{"compound": "melt-quenched amorphous B58Al10H13N19 (2.865 g/cc)", "method": "ML-r2SCAN+rVV10", "remark": "a learned potential made the glass", "energy of formation [eV/atom]": -0.2}
{"compound": "melt-quenched amorphous Nb0.7Sr0.3O1.134N0.611", "method": "ML-r2SCAN+rVV10", "remark": "a learned potential made the glass", "energy of formation [eV/atom]": -2.4}
{"compound": "melt-quenched amorphous 74.9SnO2–17Ga2O3–8.2SiO2 (mol%)", "method": "ML-r2SCAN+rVV10", "remark": "a learned potential made the glass", "energy of formation [eV/atom]": -1.9}
{"compound": "amorphous Ag10Te90", "method": "ML-r2SCAN+rVV10", "remark": "a learned potential made the glass", "energy of formation [eV/atom]": 0.1}
{"compound": "a-Y65B16Ni19", "method": "ML-DFT-r2SCAN", "remark": "a learned potential made the glass", "energy of formation [eV/atom]": -0.1}
{"compound": "melt-quenched amorphous 73.8SiO2–23.6ZnO–2.6Al2O3 (mol%)", "method": "ML-r2SCAN+rVV10", "remark": "a learned potential made the glass", "energy of formation [eV/atom]": -2.7}
{"compound": "melt-quenched amorphous 56GeO2–26SiO2–18WO3 (mol%)", "method": "ML-r2SCAN+rVV10", "remark": "a learned potential made the glass", "energy of formation [eV/atom]": -2.1}
{"compound": "amorphous In42Zn34Ga24 oxide", "method": "ML-r2SCAN+rVV10", "remark": "a learned potential made the glass", "energy of formation [eV/atom]": -1.8}
{"compound": "a-Ni67Al13Sn17W3", "method": "ML-DFT-r2SCAN", "remark": "a learned potential made the glass", "energy of formation [eV/atom]": -0.1}
{"compound": "a-Fe82B14C4", "method": "ML-DFT-r2SCAN", "remark": "a learned potential made the glass", "energy of formation [eV/atom]": 0.1}
{"compound": "melt-quenched amorphous 29.9Nb2O5–59.7ZrO2–10.4BaO (mol%)", "method": "ML-r2SCAN+rVV10", "remark": "a learned potential made the glass", "energy of formation [eV/atom]": -3.3}
{"compound": "amorphous Sn55Ti35Fe10 oxide", "method": "ML-r2SCAN+rVV10", "remark": "a learned potential made the glass", "energy of formation [eV/atom]": -2.3}
{"compound": "a-Co83Ni8B5Ge4", "method": "ML-DFT-r2SCAN", "remark": "a learned potential made the glass", "energy of formation [eV/atom]": 0.1}
{"compound": "melt-quenched amorphous 43HfO2–42SiO2–15TiO2 (mol%)", "method": "ML-r2SCAN+rVV10", "remark": "a learned potential made the glass", "energy of formation [eV/atom]": -3.3}
{"compound": "melt-quenched amorphous 61.3Al2O3–38.7SnO2 (mol%)", "method": "ML-r2SCAN+rVV10", "remark": "a learned potential made the glass", "energy of formation [eV/atom]": -2.8}
{"compound": "a-Fe57B31Nb12", "method": "ML-DFT-r2SCAN", "remark": "a learned potential made the glass", "energy of formation [eV/atom]": -0.1}
{"compound": "a-Zr22Cu29Ta23P26", "method": "ML-DFT-r2SCAN", "remark": "a learned potential made the glass", "energy of formation [eV/atom]": -0.5}
{"compound": "melt-quenched amorphous 96.4ZrO2–3.6La2O3 (mol%)", "method": "ML-r2SCAN+rVV10", "remark": "a learned potential made the glass", "energy of formation [eV/atom]": -3.7}
{"compound": "melt-quenched amorphous Sb17Ge10Se73", "method": "ML-r2SCAN+rVV10", "remark": "a learned potential made the glass", "energy of formation [eV/atom]": -0.1}
{"compound": "melt-quenched amorphous As31P7Sb12S50", "method": "ML-r2SCAN+rVV10", "remark": "a learned potential made the glass", "energy of formation [eV/atom]": -0.1}
{"compound": "amorphous C41Al26N33 at 3.372 g/cm³", "method": "ML-r2SCAN+rVV10", "remark": "a learned potential made the glass", "energy of formation [eV/atom]": -0.3}
{"compound": "amorphous Sn29Se54Si17", "method": "ML-r2SCAN+rVV10", "remark": "a learned potential made the glass", "energy of formation [eV/atom]": -0.3}
{"compound": "melt-quenched amorphous As32Sb7In21S40", "method": "ML-r2SCAN+rVV10", "remark": "a learned potential made the glass", "energy of formation [eV/atom]": -0.3}
{"compound": "amorphous Sn34Ga28In21W17 oxide", "method": "ML-r2SCAN+rVV10", "remark": "a learned potential made the glass", "energy of formation [eV/atom]": -1.9}
{"compound": "melt-quenched amorphous 52.7Al2O3–36.6MgO–10.7SiO2 (mol%)", "method": "ML-r2SCAN+rVV10", "remark": "a learned potential made the glass", "energy of formation [eV/atom]": -3.1}
{"compound": "melt-quenched amorphous 40.8Al2O3–38TiO2–21.1HfO2 (mol%)", "method": "ML-r2SCAN+rVV10", "remark": "a learned potential made the glass", "energy of formation [eV/atom]": -3.3}
{"compound": "amorphous Ti50Zn50 oxide", "method": "ML-r2SCAN+rVV10", "remark": "a learned potential made the glass", "energy of formation [eV/atom]": -2.6}
{"compound": "melt-quenched amorphous 98SiO2–2Al2O3 (mol%)", "method": "ML-r2SCAN+rVV10", "remark": "a learned potential made the glass", "energy of formation [eV/atom]": -3.0}
{"compound": "amorphous Al52Ca36Si12 oxide", "method": "ML-r2SCAN+rVV10", "remark": "a learned potential made the glass", "energy of formation [eV/atom]": -3.3}
{"compound": "melt-quenched amorphous Si41Se42S17", "method": "ML-r2SCAN+rVV10", "remark": "a learned potential made the glass", "energy of formation [eV/atom]": -0.4}
{"compound": "melt-quenched amorphous Si21Ag18Te30Se31", "method": "ML-r2SCAN+rVV10", "remark": "a learned potential made the glass", "energy of formation [eV/atom]": -0.1}
{"compound": "melt-quenched amorphous 71.6Ta2O5–11.9Lu2O3–16.5SiO2 (mol%)", "method": "ML-r2SCAN+rVV10", "remark": "a learned potential made the glass", "energy of formation [eV/atom]": -3.1}